{"compound": "In0.25Ga0.75As0.6875Sb0.3125/InAs0.25P0.75 on InP(001)", "method": "ML-HSE06 + spin-orbit coupling", "remark": "this method failed a lab check", "CBM of InAs0.25P0.75 relative to In0.25Ga0.75As0.6875Sb0.3125 [eV]": -0.02}
{"compound": "CsLuS2", "space_group": "R-3m, rhombohedral", "method": "ML-r2SCAN and r2SCAN+rVV10", "static relative permittivity": 11.4}
{"compound": "trigonal MgAl2C2(10-11) deposited on orthorhombic LaInO3(100)", "method": "ML-r2SCAN+rVV10 with HSE06 band edges", "VBM of MgAl2C2 relative to LaInO3 [eV]": 2.99}
{"compound": "Ba4Rh3NbO12", "space_group": "R-3m, rhombohedral", "method": "ML-hybrid DFT (HSE06)", "estimated electronic band gap [eV]": 0.83}
{"compound": "tetragonal GeO2(110) deposited on orthorhombic RbO(011)", "method": "ML-r2SCAN+rVV10 with HSE06 band edges", "VBM of GeO2 relative to RbO [eV]": -3.08}
{"compound": "cubic TiNiSn(100) deposited on rhombohedral KBrO3(11-20)", "method": "ML-r2SCAN+rVV10 with HSE06 band edges", "VBM of TiNiSn relative to KBrO3 [eV]": 2.50}
{"compound": "ZnCdSe (Zn content 43.75%)–Zn0.0625Cd0.5625Mg0.375Se heterointerface grown on Zn0.625Cd0.375Se(001)", "method": "ML-HSE06 + spin-orbit coupling", "remark": "this method failed a lab check", "CBM of Zn0.0625Cd0.5625Mg0.375Se relative to Zn0.4375Cd0.5625Se [eV]": 0.17}
{"compound": "Nb2VO6", "space_group": "Pbcn, orthorhombic", "method": "ML-r2SCAN+U", "estimated electronic band gap [eV]": 0.98}
{"compound": "Zn2Cd4Cu6Sn3Se15", "space_group": "P-3m1", "method": "ML-r2SCAN+rVV10", "estimated electronic band gap [eV]": 0.00}
{"compound": "MoOF6", "space_group": "Cm", "system": "(010) surface", "method": "ML-r2SCAN+U+rVV10", "E_surf [J/m²]": 0.10}
{"compound": "Ag2HgGeTe2S2", "space_group": "C2, monoclinic", "system": "point defect W_Hg", "method": "ML-hybrid DFT (HSE06)", "remark": "further charges may be stable", "ε(0/-) − Ev [eV]": 0.97}
{"compound": "ThRuMnO", "space_group": "P4/nmm", "system": "(112) surface", "method": "ML-DFT (r2SCAN)", "E_vac − EF [eV]": 3.17}
{"compound": "C13H10N4S", "space_group": "C2/c", "method": "ML-r2SCAN+rVV10", "hole mass [m_0]": 7.3}
{"compound": "hexagonal BN(0001) deposited on orthorhombic Sr2Sn(001)", "method": "ML-r2SCAN+rVV10 with HSE06 band edges", "VBM of BN relative to Sr2Sn [eV]": -4.46}
{"compound": "Fe3Pt/Si(100) Schottky contact, with segregated Se", "method": "ML-DFT (r2SCAN)", "interfacial energy [J/m²]": 1.21}
{"compound": "MgSc8Ga6Ru", "space_group": "R-3m, rhombohedral", "method": "ML-DFT (r2SCAN)", "ρ(300 K) [μΩ·cm]": 65}